Estimates, from a fitted model

Columns: ML-estimated band gap energy [electron volts]; ML-estimated bulk modulus [GPa]; ML-estimated dielectric constant; ML-estimated volume per atom [Å^3]; ML-estimated melting point [K]
CaNb4O8: 0.38 175 24 12.18 2078
Sr3Nb2O8 (P2_1/c): 4.7 90 16 15.05 2018
Ce2EuO4: 2.2 103 22 16.09 2269
Sc3InS6: 2.0 78 18 21.4 1639
Nd2HfO5: 4.8 141 17 15.07 2603
BCuDy3Se7: 1.8 69 15 21.8 1418
Al1.59Ag0.41S2.5: 3.5 48.3 8 21.1 1418
Cs3SmI6: 3.7 9.9 6.6 51.7 949
CsRb2Er2LuS6: 3.7 46.8 11 27.2 1790
Si0.3Ge0.7O2: 5.9 53 6.1 12.87 1394
KAg2AlSe3: 2.2 30.6 10 25.7 1032
CsInSn1.8Ge0.2S6: 2.6 22.9 12 27.7 1061
Dy2CoIrO6: 0.59 182 16 11.51 1745
Bi2S2Se: 0.56 43.2 79 26.5 988
K2CaGeSe4: 2.7 22.9 10 28.3 1146
PdBr: 1.3 32.1 10 22.7 759
Sc0.1In0.9N: 1.5 130 13 15.22 1718
Ba6Hf4.75Zr0.25S16 (I4/mmm): 1.6 72 52 25.4 1914
Li2CdBr4: 4.6 22.7 8 25.6 751
ZnCu6Se4: 1.3 73 13 17.73 1233
RbK8Ga3P6: 1.6 22.9 11 30.1 959
CdSnSb2: 0.09 47.9 17 33.9 679
Cs3As0.8Sb0.2: 1.0 13.1 13 45.8 794
diyttrium triselenide: 2.2 55 14 27.8 1883
EuV1.15P0.85BiO8: 2.6 103 15 13.17 1435
Cs2Hg4Br9: 3.0 13.7 15 35.6 564
Cd2As1.8P0.2O7: 3.9 93 10 13.28 1298
Ag2SiTe3: 0.9 38.6 13 29.2 859
LaZn0.99Ba0.01AsO: 1.5 79 23 19.02 1877
Cs3Er3As4S16: 2.4 21.6 10 27.5 1060
MgHfN2: 2.6 193 37 11.11 2834
Sn2SbS0.67Se1.33I3: 1.5 20.9 37 33.6 681